Estimated by a model fitted to DFT

Q: What does surrogate HSE06 give for a complex of N on the P site and an extra, interstitial Li atom in ZB InP?
A: The pair binding energy (N_P(0) + Li_i(+1) → N_P–Li_i(+1)) is 0 eV.

Q: What does estimated HSE06 give for a F_O substitution paired with La substituting for Hf in monoclinic HfO2?
A: The defect-pair binding energy for F_O(-1) + La_Hf(-1) → F_O–La_Hf(-2) is 0.54 eV.

Task: estimate the ML-estimated HSE06 result for the 1NN complex of the H_i defect with Hf substituting for Si in zircon (ZrSiO4).
Answer: binding energy (positive if they attract) (Hf_Si(0) + H_i(-1) → Hf_Si–H_i(-1)) 0.48 eV

Task: estimate the ML-estimated HSE06 result for zirconium replacing an aluminum atom beside cadmium replacing an aluminum atom in w-AlN.
Answer: binding energy (positive if they attract) (between neutral defects) 4.33 eV

Task: estimate the surrogate HSE06 result for a nearest-neighbor pair of an extra, interstitial H atom and P in place of one N atom in cubic BN.
Answer: binding energy (positive if they attract) (P_N(0) + H_i(+1) → P_N–H_i(+1)) 0.66 eV

Q: What does ML-estimated HSE06 give for Ge substituting for Si adjacent to interstitial Ni in 3C-SiC (F-43m)?
A: The complex binding energy, Ge_Si(0) + Ni_i(+2) → Ge_Si–Ni_i(+2) is -0.07 eV.

Task: estimate the ML-predicted HSE06 result for the Sn_Ga substitutional defect immediately neighbouring an interstitial Li atom in wurtzite GaN (P63mc).
Answer: charge-neutral pair binding energy -0.13 eV

Q: What does ML-HSE06 give for Ca substituting for B as a nearest neighbour of a single P atom replacing As in cubic BAs (F-43m)?
A: The binding energy (Fermi level at the conduction band's bottom) is 0.5 eV.

Q: What does ML-predicted HSE06 give for the nearest-neighbour configuration of interstitial Na and a single Cu interstitial in low quartz (SiO2)?
A: The Fermi-level-dependent binding energy at the valence band's top is -1.44 eV.

Q: What does surrogate HSE06 give for one Y atom in place of a host Si atom as a nearest neighbour of a vacant Si site in β-Si3N4?
A: The binding energy (positive if they attract) (Y_Si(-1) + v_Si(-3) → Y_Si–v_Si(-4)) is -0.29 eV.

Task: estimate the ML-estimated HSE06 result for potassium replacing a gallium atom paired with a Na_Zn substitution in crystalline InGaZnO4, with Ga and Zn ordered in rows.
Answer: pair binding energy at total charge -1 0.46 eV

Task: estimate the surrogate HSE06 result for the Sn_Si substitutional defect and one P atom in place of a host Si atom side by side in zinc-blende SiGe (F-43m) (an ordered alloy).
Answer: charge-neutral pair binding energy 0.03 eV

Task: estimate the ML-HSE06 result for a single Ni atom replacing La paired with an extra Li atom between lattice sites at nearest-neighbour distance in hexagonal La2O3 (P-3m1).
Answer: binding energy of the neutral pair 4.5 eV

Q: What does ML-predicted HSE06 give for substitutional Ba on the Zr sublattice paired with Mn replacing a Zr atom in monoclinic ZrO2?
A: The binding energy associated with Ba_Zr(-2) + Mn_Zr(0) → Ba_Zr–Mn_Zr(-2) is 0.58 eV.

Q: What does estimated HSE06 give for Hf substituting for Zn in the first coordination shell of Br on the Se sublattice in zinc-blende ZnSe?
A: The binding energy of the complex formed via Br_Se(+1) + Hf_Zn(+1) → Br_Se–Hf_Zn(+2) is -0.31 eV.

Q: What does ML-predicted HSE06 give for interstitial Be adjacent to one Fe atom in an interstitial position in α-Al2O3?
A: The neutral complex dissociation energy is 0.75 eV.

Task: estimate the surrogate HSE06 result for a Na atom occupying a Si site next to Ta in place of one Si atom in Si2N2O (Cmc21).
Answer: binding energy for Na_Si(0) + Ta_Si(+1) → Na_Si–Ta_Si(+1) 1.05 eV

Q: What does ML-HSE06 give for an extra O atom between lattice sites with the I-on-Ge substitution as its nearest neighbour in germanium?
A: The binding energy (positive if they attract) (I_Ge(+3) + O_i(0) → I_Ge–O_i(+3)) is 0.15 eV.

Task: estimate the ML-predicted HSE06 result for Se on C's site next to interstitial Cl in diamond.
Answer: charge-conserving binding energy for Se_C(+2) + Cl_i(+1) → Se_C–Cl_i(+3) -2.17 eV

Q: What does ML-HSE06 give for the nearest-neighbour configuration of one Cr atom in an interstitial position and the Hf-on-Ga substitution in zinc-blende GaAs?
A: The binding energy (positive if they attract) (Fermi level at the valence band's top) is -0.26 eV.

Task: estimate the ML-predicted HSE06 result for the first-neighbour pair formed by As at a site normally held by Te and substitutional Re on the Cd site in zinc-blende CdTe.
Answer: binding energy of the pair in charge state 0 0.57 eV

Task: estimate the ML-estimated HSE06 result for the In_Ga-Fe_i complex in CuAu-I ordered InGaAs2 (P-4m2) (an ordered alloy).
Answer: binding energy for E_F pinned at the valence band's top 0.08 eV

Q: What does ML-estimated HSE06 give for a single Si atom replacing Ce and Sc at a site normally held by Ce side by side in ceria (CeO2)?
A: The binding energy associated with Sc_Ce(-1) + Si_Ce(+1) → Sc_Ce–Si_Ce(0) is 0.53 eV.

Q: What does ML-predicted HSE06 give for the first-neighbour pair formed by the S_Si substitutional defect and Mo on the Si sublattice in silicon?
A: The binding energy (positive if they attract) (Mo_Si(+1) + S_Si(+1) → Mo_Si–S_Si(+2)) is 1.35 eV.